Estimates, from a fitted model

Columns: ML-estimated volume per atom V₀ [Å³]; ML-estimated energy of formation [eV/at.]; ML-estimated fusion temperature [K]
cubic Ce3TeI3 (space group I4132, cubic): 36.2 -1.6 1372
trigonal YEu2 (space group P-3m1, trigonal): 43.0 -0.06 1127
Y2Pt2Pb: 22.1 -1.0 1805
AgInNd: 24.2 -0.49 1299